Output of a DFT surrogate for known or invented materials (not simulated directly):

compound & theory & remark & separation work [J m⁻²] \\
\hline
film of calcium (111) on nickel monosilicide (210) & ML-r2SCAN+rVV10 & this method failed a lab check & 2.5 \\
film of AgMg (110) on potassium magnesium fluoride (110) & ML-r2SCAN+rVV10 & this method failed a lab check & 0.7 \\
film of scandium trialuminide (111) on Si-terminated trimolybdenum silicide (110) & ML-r2SCAN+rVV10 & this method failed a lab check & 2.9 \\
film of CuZn (110) on Li-terminated lithium aluminate (101) & ML-r2SCAN+rVV10 & this method failed a lab check & 0.6 \\
Mo(110) on NbSi2(11−21) (C40 structure) & ML-r2SCAN+rVV10 & this method failed a lab check & 4.5 \\
film of antimony (0001) on Ca-terminated calcium zirconate (010) & ML-r2SCAN+rVV10 & this method failed a lab check & 0.4 \\
film of barium (110) on lead(II) oxide (001) & ML-r2SCAN+rVV10 & this method failed a lab check & 0.5 \\
film of iridium (001) on corundum-structured gallium oxide (0001) & ML-r2SCAN+rVV10 & this method failed a lab check & 1.6 \\
film of palladium (001) on TaN-terminated ε-TaN-structured tantalum nitride (0001) & ML-r2SCAN+rVV10 & this method failed a lab check & 2.7 \\
Ir(001) on V2C(110) (ζ-Fe2N structure) & ML-r2SCAN+rVV10 & this method failed a lab check & 5.5 \\
Os(0001) on Al-ended V2AlC(0001) (211 MAX structure) & ML-r2SCAN+rVV10 & this method failed a lab check & 4.9 \\
film of nickel (001) on hafnium carbide (001) & ML-r2SCAN+rVV10 & this method failed a lab check & 3.4 \\
film of nickel monoaluminide (110) on barium tungstate (001) & ML-r2SCAN+rVV10 & this method failed a lab check & 0.6 \\
Fe(110) on Ga2O3(11−20) (corundum structure) & ML-r2SCAN+rVV10 & this method failed a lab check & 2.3 \\
film of indium (101) on Al-terminated Ta$_{2}$AlC (0001) & ML-r2SCAN+rVV10 & this method failed a lab check & 1.8 \\
Mo(110) on WB(112) (α-MoB structure) & ML-r2SCAN+rVV10 & this method failed a lab check & 5.1 \\
film of tantalum (110) on rock salt-structured tantalum nitride (110) & ML-r2SCAN+rVV10 & this method failed a lab check & 4.6 \\
W(110) on TiSi2(001) (C49 structure) & ML-r2SCAN+rVV10 & this method failed a lab check & 4.6 \\
film of beryllium (0001) on magnesium oxide (110) & ML-r2SCAN+rVV10 & this method failed a lab check & 1.9 \\
film of molybdenum (110) on BaO-terminated barium titanate (001) & ML-r2SCAN+rVV10 & this method failed a lab check & 0.8 \\
film of titanium (0001) on B-terminated ditantalum boride (001) & ML-r2SCAN+rVV10 & this method failed a lab check & 5.4 \\
film of titanium aluminide (101) on potassium tantalate (110) & ML-r2SCAN+rVV10 & this method failed a lab check & 1.6 \\
film of nickel monoaluminide (110) on sodium tantalate (010) & ML-r2SCAN+rVV10 & this method failed a lab check & 0.7 \\
film of cadmium (0001) on diplatinum silicide (101) & ML-r2SCAN+rVV10 & this method failed a lab check & 1.9 \\
film of potassium (110) on nickel monosilicide (111) & ML-r2SCAN+rVV10 & this method failed a lab check & 1.3 \\
film of rhodium (111) on molybdenum dioxide (010) & ML-r2SCAN+rVV10 & this method failed a lab check & 1.8 \\
film of zinc (0001) on molybdenum monocarbide (10−10) & ML-r2SCAN+rVV10 & this method failed a lab check & 2.0 \\
film of titanium nitride (001) on cobalt monosilicide (001) & ML-r2SCAN+rVV10 & this method failed a lab check & 2.0 \\
film of chromium (110) on zinc metatitanate (0001) & ML-r2SCAN+rVV10 & this method failed a lab check & 1.5 \\
film of rhodium (001) on molybdenum disilicide (110) & ML-r2SCAN+rVV10 & this method failed a lab check & 5.3 \\
film of magnesium (0001) on lanthanum indate (001) & ML-r2SCAN+rVV10 & this method failed a lab check & 1.8 \\
film of scandium trialuminide (111) on B-terminated hafnium diboride (0001) & ML-r2SCAN+rVV10 & this method failed a lab check & 3.9 \\